Rough figures, taken from calculations and perturbed at random

C on the Si sublattice as a nearest neighbour of H at an interstitial site in alpha-quartz SiO2 was studied in approximate HSE06, where its binding energy with pair and constituents neutral equals 1.43 eV.

Interstitially diffusing Mo with charge 0 in SiC [P63mc] (4H) was studied in approximate HSE06 (remark: The lowest form's or the saddle's largest moves, in the smaller cell and then in HSE06, add up to over 0.8 Å, so HSE06's value is less sure; If the spin changes on the way, to 2 unpaired electrons, the barrier in r2SCAN could be as low as 3.34 eV), where its hopping barrier for long-range diffusion (within the (0 0 1) plane) equals 3.75 eV.

A vacancy of O next to interstitial H in monoclinic ZrO2 was studied in approximate HSE06 (remark: the atom fills the vacancy), where its binding energy for v_O(0) + H_i(+1) → v_O–H_i(+1) equals 2.09 eV.

Ti replacing a Hf atom paired with an O interstitial in monoclinic HfO2 was studied in approximate HSE06, where its binding energy with pair and constituents neutral equals 0.42 eV.

Within approximate HSE06, Ca interstitial carrying total charge +2 in θ-Al2O3 is found to have a rate-limiting migration barrier (along [0 1 0]) of 0.35 eV.

Within approximate HSE06, the Sr_Hf-H_i pair in Hf0.5Zr0.5O2 in hafnia's polar orthorhombic form, with Hf and Zr in alternate (001) planes is found to have a complex binding energy for total charge -3 of 0.31 eV.

Within approximate HSE06, the Al_Ga-F_i complex in InGaZnO4 [P2/m] (an ordered alloy) (remark: Al_Ga–F_i can rearrange into a lower defect; F_i can rearrange into a lower defect) is found to have a binding energy associated with Al_Ga(0) + F_i(+2) → Al_Ga–F_i(+2) of 0.13 eV.

Within approximate HSE06, the Mg_Al-Mg_Al complex in rhombohedral LaAlO3 [R-3c] (remark: the host may rearrange around Mg_Al–Mg_Al(0)) is found to have a binding energy (positive if they attract) (between neutral defects) of 0.73 eV.

One Ti atom in place of a host In atom next to a vacant O site in bixbyite In2O3 [Ia-3] was studied in approximate HSE06, where its stabilization energy of the pair in Ti_In(+1) + v_O(+2) → Ti_In–v_O(+3) equals -0.21 eV.

Li replacing a Ga atom next to Sn at a Ga site in monoclinic Ga2O3 was studied in approximate HSE06, where its binding energy (positive if they attract) (Li_Ga(-2) + Sn_Ga(+1) → Li_Ga–Sn_Ga(-1)) equals 0.69 eV.

Within approximate HSE06, F in place of one O atom in α-BeO (remark: some electrons of F_O(-3) may be the host's own) is found to have a location of ε(-1/-3) above the valence band edge of 9.16 eV.

One Au atom in place of a host Si atom and substitutional Bi on the Si site side by side in Si-I was studied in approximate HSE06, where its neutral complex dissociation energy equals 1 eV.

The Sc_Al-Y_Al complex in wurtzite AlN was studied in approximate HSE06, where its fixed-charge binding energy for Sc_Al(0) + Y_Al(+1) → Sc_Al–Y_Al(+1) equals -0.5 eV.

Within approximate HSE06, a nearest-neighbor pair of Mg replacing a B atom and C substituting for N in h-BN [P63/mmc] (remark: C_N–Mg_B(-2) has rearranged away from the named sites) is found to have a binding energy evaluated at mid-gap of 0.53 eV.

Interstitial Ni atoms with charge 0 in GaN (wurtzite) was studied in approximate r2SCAN, where its migration energy (within the (0 0 1) plane) equals 0.83 eV.

A complex of a vacancy on the Y site and a H_i interstitial in cubic Y2O3 [Ia-3] was studied in approximate HSE06 (remark: the host may rearrange around v_Y–H_i(+1)), where its position of the +1/-2 level above the VBM equals 1.98 eV.